Surrogate-model predictions

* Y2O3, Cu_Y–V_Y complex [-4], bixbyite: estimated HSE06 migration enthalpy 2.32 eV